## Nd3UO6Br3 [C2]
ML-r²SCAN results
α_el: 32 Å³ per formula unit

## CaB2C2 [Pnnm]
ML-r²SCAN results
α_el: 10 Å³ per formula unit

## MnP2O6 [C2/c]
ML-HSE results
α_el: 9 Å³ per formula unit

## Nd3InSe6 [P2_12_12]
ML-HSE results
α_el: 43 Å³ per formula unit